Approximate values from a learned model (not simulated directly)

With ML-r2SCAN+rVV10 with HSE06 band edges, we obtain for a Hf2Si(001)/InGaAs2(100) [zincblende (110)] stack (remark: this method failed a lab check) an electron barrier height of 0.00 eV. Calculations on Li2GdIO6 (space group R-3) with ML-r²SCAN yield an estimated band gap of 3.50 eV.